Estimated by a model fitted to DFT

formula	functional	remark	result
LaSn3 (110)/NbAu2 (10-10) interface	ML-estimated r²SCAN+rVV10	-	ideal work of separation (W_sep) 3.3 J/m²
P-6m2 NbN(10-10) on R-3m AgInO2(01-12)	ML-estimated r²SCAN+rVV10	this method failed a lab check: work of separation	ideal work of separation (W_sep) 1.2 J/m²
CuGaTe2 (110)/BaSiO3 (001) interface	ML-estimated r²SCAN+rVV10	-	ideal work of separation (W_sep) 0.4 J/m²
Ir3Si (001)/TlBr (100) interface	ML-estimated r²SCAN+rVV10	this method failed a lab check: work of separation	ideal work of separation (W_sep) 0.7 J/m²
ThO2 (111)/LaNbO4 (22-1) interface	ML-estimated r²SCAN+rVV10	-	ideal work of separation (W_sep) 1.7 J/m²
Cs2GeF6 (111)/RbNdO2 (0001) interface	ML-estimated r²SCAN+rVV10	-	ideal work of separation (W_sep) 0.3 J/m²
AuSn (10-11)/NbTe4 (100) interface	ML-estimated r²SCAN+rVV10	-	ideal work of separation (W_sep) 0.8 J/m²
P-31m Ta2N(11-2-1) on Im-3m Ta(110)	ML-estimated r²SCAN+rVV10	-	ideal work of separation (W_sep) 4.6 J/m²
I4/mmm MoSi2(110) on Cmc21 Bi2GeO5(100)	ML-estimated r²SCAN+rVV10	this method failed a lab check: work of separation	ideal work of separation (W_sep) 1.6 J/m²
Pt2Si (112)/Ta2Si (211) interface	ML-estimated r²SCAN+rVV10	-	ideal work of separation (W_sep) 3.7 J/m²
P-3m1 PtSe2(0001) on F-43m ZnSe(110)	ML-estimated r²SCAN+rVV10	this method failed a lab check: work of separation	ideal work of separation (W_sep) 0.3 J/m²
LiI (100)/KCl (100) interface	ML-estimated r²SCAN+rVV10	-	ideal work of separation (W_sep) 0.3 J/m²
ZnWO4 (010) with a Sb (0001) overlayer	ML-estimated r²SCAN+rVV10	this method failed a lab check: a work of adhesion's change between two substrates	separation work 0.3 J/m²
PrPt2 (100)/Sr3Ti2O7 (001) interface	ML-estimated r²SCAN+rVV10	this method failed a lab check: work of separation	ideal work of separation (W_sep) 1.6 J/m²
CuGaO2 (01-12)/AgAlO2 (10-10) interface	ML-estimated r²SCAN+rVV10	-	ideal work of separation (W_sep) 1.2 J/m²
PaOBr3 (10-1)/AgAlS2 (110) interface	ML-estimated r²SCAN+rVV10	-	ideal work of separation (W_sep) 0.3 J/m²
P63/mmc Na3P(0001) on P213 FeSi(100)	ML-estimated r²SCAN+rVV10	-	ideal work of separation (W_sep) 1.1 J/m²
V2AlC (0001)/Nb2O5 (111) interface	ML-estimated r²SCAN+rVV10	this method failed a lab check: work of separation	ideal work of separation (W_sep) 3.3 J/m²
NaInSe2 (01-12)/FeSi (110) interface	ML-estimated r²SCAN+rVV10	-	ideal work of separation (W_sep) 1.1 J/m²
Co2Si (100)/Mo3Ge (100) interface	ML-estimated r²SCAN+rVV10	-	ideal work of separation (W_sep) 5.5 J/m²
HfSi (210)/YTaO4 (001) interface	ML-estimated r²SCAN+rVV10	this method failed a lab check: work of separation	ideal work of separation (W_sep) 1.7 J/m²
Ti2GaC (0001)/LaRh2 (111) interface	ML-estimated r²SCAN+rVV10	-	ideal work of separation (W_sep) 3.1 J/m²
Ba3SnO (110)/NiS (11-20) interface	ML-estimated r²SCAN+rVV10	-	ideal work of separation (W_sep) 1.7 J/m²
P6/mmm NbAu2(10-10) on P63/mmc Sr(0001)	ML-estimated r²SCAN+rVV10	-	ideal work of separation (W_sep) 2.6 J/m²
1T'-MoTe2 (001)/MoP (10-11) interface	ML-estimated r²SCAN+rVV10	-	ideal work of separation (W_sep) 1.4 J/m²
CaMoO4 (112)/InNbO4 (010) interface	ML-estimated r²SCAN+rVV10	-	ideal work of separation (W_sep) 0.9 J/m²
Cr (111)/ZrIr3 (111) interface	ML-estimated r²SCAN+rVV10	-	ideal work of separation (W_sep) 4.4 J/m²
I41/amd ScVO4(101) on Cmcm La3TaO7(001)	ML-estimated r²SCAN+rVV10	-	ideal work of separation (W_sep) 1.7 J/m²
HfPdSn (100)/Ge (100) interface	ML-estimated r²SCAN+rVV10	-	ideal work of separation (W_sep) 2.1 J/m²
Na (111)/Hf (10-11) interface	ML-estimated r²SCAN+rVV10	-	ideal work of separation (W_sep) 1.2 J/m²
Fm-3m Ir(110) on C2/m TaSb2(10-1)	ML-estimated r²SCAN+rVV10	-	ideal work of separation (W_sep) 3.4 J/m²
MnPd (110)/LaCd (110) interface	ML-estimated r²SCAN+rVV10	-	ideal work of separation (W_sep) 2.5 J/m²